ML-r²SCAN on a learned potential's paths predicts that O vacancy diffusion in SnO₂ (Pbca, no. 61) (ion charge: -2, path: the easiest) has an Em of 1.0 eV. ML-r²SCAN+rVV10 on a learned potential's paths gives Znᵢ migration in ZnSnP₂ (I-42d, no. 122) (ion charge: 2, path: the easiest) an Em of 0.6 eV. ML-r²SCAN+rVV10 on a learned potential's paths gives Se migration by the interstitial mechanism in Cd8Te7Se (F-43m) (path: the easiest) an Em of 0.5 eV. ML-HSE06 on a learned potential's paths predicts that Mg vacancy diffusion in Mg₃O₂Se (P6₃/mcm, no. 193) (ion charge: 3, path: the easiest) has an Em of 1.0 eV. ML-HSE06 on a learned potential's paths gives Pu vacancy diffusion in La₂PuO₆ (Aea2, no. 41) (ion charge: 3, path: the easiest) an Em of 2.6 eV. ML-r²SCAN on a learned potential's paths gives O migration by the vacancy mechanism in CoSc2IO8 (Cmmm) (charge: -2, path: the easiest) an Em of 1.2 eV. ML-r²SCAN+U on a learned potential's paths predicts that Ra vacancy diffusion in RaW(PO₄)₂ (P-1, no. 2) (ion charge: 2, path: the easiest) has an Em of 1.8 eV. ML-r²SCAN+U on a learned potential's paths gives Cd vacancy diffusion in ZnCdNi₈O₁₆ (R-3m, no. 166) (ion charge: 2, path: the easiest) an Em of 1.1 eV. ML-r²SCAN on a learned potential's paths predicts that Mo migration by the vacancy mechanism in TaV2Mo2 (R-3m) (path: the easiest) has an Em of 1.8 eV. ML-r²SCAN on a learned potential's paths gives Pt migration by the vacancy mechanism in Pt (Fm-3m) (path: the easiest) an Em of 1.3 eV. ML-HSE06 on a learned potential's paths predicts that Csᵢ migration in Cs₂Se (P4₂/mnm, no. 136) (ion charge: 2, path: the easiest) has an Em of 0.1 eV. ML-HSE06 on a learned potential's paths gives Baᵢ migration in Ba₄Hf₃Ti₂TeO₁₇ (Pm, no. 6) (ion charge: 2, path: the easiest) an Em of 0.9 eV. ML-r²SCAN+rVV10 on a learned potential's paths gives Caᵢ migration in Ca₅Sn₂As₆ (Pbam, no. 55) (ion charge: 2, path: the easiest) an Em of 0.7 eV. ML-r²SCAN on a learned potential's paths predicts that O migration by the vacancy mechanism in Ti2SiO6 (P222) (charge: -2, path: the easiest) has an Em of 1.0 eV. ML-r²SCAN on a learned potential's paths predicts that Caᵢ migration in Ca₃Ga₂Co₂Si₃Ge (Cmcm, no. 63) (path: the easiest) has an Em of 0.5 eV. ML-r²SCAN on a learned potential's paths predicts that As migration by the interstitial mechanism in Y5As3In4 (P4/mbm) (path: the easiest) has an Em of 0.8 eV. ML-HSE06 on a learned potential's paths gives Crᵢ migration in MgCrS₂ (C2/c, no. 15) (ion charge: 2, path: the easiest) an Em of 0.9 eV. ML-HSE06 on a learned potential's paths predicts that O vacancy diffusion in BaLu₂O₄ (Cmcm, no. 63) (ion charge: -2, path: the easiest) has an Em of 1.0 eV. ML-r²SCAN on a learned potential's paths gives Sr vacancy diffusion in SrSi₂O₅ (R-3, no. 148) (ion charge: 2, path: the easiest) an Em of 2.5 eV. ML-HSE06 on a learned potential's paths predicts that Zn vacancy diffusion in Zn₃P₂O₈ (Cmce, no. 64) (ion charge: 2, path: the easiest) has an Em of 0.7 eV. ML-r²SCAN+rVV10 on a learned potential's paths gives S vacancy diffusion in Ag₂FeS₃ (Cc, no. 9) (path: the easiest) an Em of 0.5 eV. ML-r²SCAN on a learned potential's paths predicts that Si migration by the vacancy mechanism in TaSi2 (P6422) (path: the easiest) has an Em of 0.5 eV. ML-r²SCAN on a learned potential's paths gives Se vacancy diffusion in Se₃C₄ (P4/mnc, no. 128) (path: the easiest) an Em of 1.0 eV. ML-r²SCAN on a learned potential's paths gives O migration by the vacancy mechanism in C12H12N2O5 (P-1) (charge: -2, path: the easiest) an Em of 1.0 eV. ML-r²SCAN+U on a learned potential's paths gives O vacancy diffusion in ScO₂ (P2₁/c, no. 14) (ion charge: -2, path: the easiest) an Em of 0.9 eV. ML-r²SCAN on a learned potential's paths predicts that O vacancy diffusion in Ni₃As₄O₈ (P-42₁c, no. 114) (ion charge: -2, path: the easiest) has an Em of 0.8 eV. ML-r²SCAN on a learned potential's paths predicts that Au migration by the interstitial mechanism in Pa6Ga4SiAu9 (P42/mmc) (path: the easiest) has an Em of 0.3 eV. ML-r²SCAN on a learned potential's paths predicts that Cs migration by the vacancy mechanism in Cs4Bi2O5 (P21/m) (charge: 2, path: the easiest) has an Em of 0.5 eV. ML-HSE06 on a learned potential's paths gives Zn vacancy diffusion in Zn₂(PO₄)F (C2/c, no. 15) (ion charge: 2, path: the easiest) an Em of 0.6 eV. ML-r²SCAN on a learned potential's paths gives Ba vacancy diffusion in Ba₃MgSn₄O₁₂ (I4mm, no. 107) (ion charge: 2, path: the easiest) an Em of 4.2 eV. ML-HSE06 on a learned potential's paths predicts that H vacancy diffusion in CuCl·H₂O (Cmcm, no. 63) (ion charge: 1, path: the easiest) has an Em of 0.3 eV. ML-r²SCAN on a learned potential's paths gives Bᵢ migration in beta-YbAlB₄ (path: the easiest) an Em of 0.6 eV.